Estimates for ideal, clean interfaces

- film of Pbcn Rh2O3(010) on R-3c LaAlO3(11-20): ML-r²SCAN+rVV10 work of separation 3.29 J m⁻²
- film of Pbcn Mo2C(010) on Pm-3m CoGa(110): ML-r²SCAN+rVV10 work of separation 3.71 J m⁻²